Machine-learning estimates, not calculations

surrogate r²SCAN+rVV10 predicts that YbHg(110) (Pm-3m)/YCrO3(110) (Pnma) (remark: this method failed a lab check: work of separation) has a work of separation of 1.96 J/m².
surrogate r²SCAN+rVV10 gives NbC(100) (Fm-3m)/Ba4As2O(001) (I4/mmm) (remark: this method failed a lab check: work of separation) a work of separation of 0.77 J/m².
surrogate r²SCAN+rVV10 predicts that LaRh(010) (Cmcm)/NiSb(10-10) (P6_3/mmc) has a work of separation of 2.08 J/m².
surrogate r²SCAN+rVV10 gives CaCO3(10-11) (R-3c)/Nb2O5(100) (C2/c) a work of separation of 0.97 J/m².
surrogate r²SCAN+rVV10 predicts that Ru5Si3(010) (Pbam)/AuSn(10-11) (P6_3/mmc) has a work of separation of 2.73 J/m².
surrogate r²SCAN+rVV10 gives Cmc21 Al4CO4(010) on R-3m Ba2NF(10-14) a work of separation of 0.49 J/m².
surrogate r²SCAN+rVV10 predicts that the Mg(0001)–PbWO4(101) interface (remark: this method failed a lab check: a work of adhesion's change between two substrates) has a work of separation of 0.55 J/m².
surrogate r²SCAN+rVV10 gives P42/mnm SnO2(101) on Fd-3m CoAl2O4(111) a work of separation of 2.18 J/m².
surrogate r²SCAN+rVV10 gives ScGe(010) (Cmcm)/Sn(110) (I4_1/amd) a work of separation of 1.45 J/m².
surrogate r²SCAN+rVV10 gives HfIr3(111) (Pm-3m)/Cu2HgGeS4(103) (I-42m) (remark: this method failed a lab check: work of separation) a work of separation of 2.4 J/m².
surrogate r²SCAN+rVV10 predicts that PtGe2(110) (Pnnm)/LiAlSi(110) (F-43m) (remark: this method failed a lab check: work of separation) has a work of separation of 1.45 J/m².
surrogate r²SCAN+rVV10 predicts that ZnRh2O4(111) (Fd-3m)/MgRh2O4(111) (Fd-3m) has a work of separation of 2.94 J/m².
surrogate r²SCAN+rVV10 gives ScGe(010) (Cmcm)/BaTiO3(010) (Amm2) (remark: this method failed a lab check: work of separation) a work of separation of 1.43 J/m².
surrogate r²SCAN+rVV10 predicts that P4/mmm BaNb4O6(001) on P63/mmc MoTe2(0001) (remark: this method failed a lab check: work of separation) has a work of separation of 0.68 J/m².
surrogate r²SCAN+rVV10 gives YScO3(100) (Pnma)/LaSF(101) (P4/nmm) a work of separation of 1.22 J/m².
surrogate r²SCAN+rVV10 predicts that Nb(111) (Im-3m)/Ta2AlC(0001) (P6_3/mmc) has a work of separation of 4.59 J/m².